At the ML-r2SCAN level, Ca2Zn3Ga2 [C2/m] shows an imaginary part of the interband dielectric function at 3 eV of 10.5.
At the ML-r2SCAN level, Zn₈GaAs [Imma] shows an imaginary part of the interband dielectric function at 3 eV of 14.2.
According to ML-r2SCAN, RhSbO [Pmn2₁] has an imaginary part of the interband dielectric function at 3 eV of 14.5.
At the ML-r2SCAN level, Ca2CuSi3 [Pmm2] shows an imaginary part of the interband dielectric function at 3 eV of 14.3.
At the ML-r2SCAN level, CaZnFe₄P₄ [P3m1] shows an imaginary part of the interband dielectric function at 3 eV of 11.8.
According to ML-r2SCAN, Hf₆GeAs₂ [P-62m] has an imaginary part of the interband dielectric function at 3 eV of 11.0.
According to ML-r2SCAN, NiSn₄In₅ [P4/mmm] has an imaginary part of the interband dielectric function at 3 eV of 9.3.
According to ML-r2SCAN, TiCoPtIn [Amm2] has an imaginary part of the interband dielectric function at 3 eV of 20.2.
According to ML-r2SCAN, TiPt₈Te₂ [Immm] has an imaginary part of the interband dielectric function at 3 eV of 18.0.
According to ML-r2SCAN, Mg₃Ni₂In₃ [P-62m] has an imaginary part of the interband dielectric function at 3 eV of 13.6.
According to ML-r2SCAN, La₄Mn₂Zn₄Ir [I4/mmm] has an imaginary part of the interband dielectric function at 3 eV of 11.1.
According to ML-r²SCAN+rVV10, Sr₂ZnBr [P2₁/m] has an imaginary part of the interband dielectric function at 3 eV of 3.26.
According to ML-r2SCAN, Rh₂Zn₂B [P4/mbm] has an imaginary part of the interband dielectric function at 3 eV of 12.4.
At the ML-r2SCAN level, Mn3Ni4Au [Pmmm] shows an imaginary part of the interband dielectric function at 3 eV of 16.1.
According to ML-r2SCAN, Y₂Ta₃Si₃Mo₅Pt [P-43m] has an imaginary part of the interband dielectric function at 3 eV of 20.7.
At the ML-r2SCAN level, SrSnAu₂Ga [I-4m2] shows an imaginary part of the interband dielectric function at 3 eV of 8.4.
According to ML-r2SCAN, LaCo₂GaN [Cmcm] has an imaginary part of the interband dielectric function at 3 eV of 11.0.
At the ML-r2SCAN level, SrMgSi2 [Pnma] shows an imaginary part of the interband dielectric function at 3 eV of 16.9.
At the ML-r2SCAN level, ZrAg₅Pt₄ [Cmmm] shows an imaginary part of the interband dielectric function at 3 eV of 14.3.
At the ML-r2SCAN level, Mg₂Rh₃Si [Cmmm] shows an imaginary part of the interband dielectric function at 3 eV of 10.8.
According to ML-r2SCAN, Cr₃YIn₂O₆ [P-3m1] has an imaginary part of the interband dielectric function at 3 eV of 4.42.
According to ML-r2SCAN, Hf₂Ti₂Cu₉Ni₂W₃ [Cmmm] has an imaginary part of the interband dielectric function at 3 eV of 16.2.
According to ML-r2SCAN, Co₂WCr [P4/mmm] has an imaginary part of the interband dielectric function at 3 eV of 25.9.
According to ML-r2SCAN, TiWZn₂ [P4/mmm] has an imaginary part of the interband dielectric function at 3 eV of 17.1.